Estimates for ideal, clean interfaces

- rhombohedral FeBO3(10-14)/cubic Rb2S(111) stack: surrogate r2SCAN+rVV10 W_sep 0.6 J m⁻²
- trigonal Pd3P2S8(0001)/rhombohedral CrI3(0001) stack: surrogate r2SCAN+rVV10 W_sep 0.2 J m⁻²
- cubic Ca(111)/hexagonal Dy(10-11) stack: surrogate r2SCAN+rVV10 W_sep 1.4 J m⁻²
- interface between Cu(001) and wurtzite-structured AlN(10−10): surrogate r2SCAN+rVV10 (remark: this method failed its lab check) W_sep 2.2 J m⁻²
- orthorhombic Ca3SiO(001)/cubic K2PdCl6(110) stack: surrogate r2SCAN+rVV10 W_sep 2 J m⁻²
- rhombohedral LaCuO3(01-12)/cubic MgAu(111) stack: surrogate r2SCAN+rVV10 W_sep 4.6 J m⁻²
- tetragonal Pt2Si(101)/cubic GaAs(111)A stack: surrogate r2SCAN+rVV10 (remark: this method failed a lab check: work of separation) W_sep 1.8 J m⁻²
- hexagonal Ru(10-10)/tetragonal Pb2ZrTiO6(110) [perovskite (100)] stack: surrogate r2SCAN+rVV10 (remark: this method failed a lab check: work of separation) W_sep 2.1 J m⁻²
- interface between Al(111) and tungsten carbide-structured MoC(10−11): surrogate r2SCAN+rVV10 (remark: this method has passed no lab check, and failed one on pairs that react) W_sep 3.4 J m⁻²
- hexagonal TaGe2(0001)/rhombohedral KSmS2(0001) stack: surrogate r2SCAN+rVV10 (remark: this method failed a lab check: work of separation) W_sep 0.3 J m⁻²
- cubic GaSb(111)B/trigonal CaCd2As2(0001) stack: surrogate r2SCAN+rVV10 W_sep 0.9 J m⁻²
- InSe(0001) [P-6m2]/orthorhombic TlI(111) stack: surrogate r2SCAN+rVV10 W_sep 0.2 J m⁻²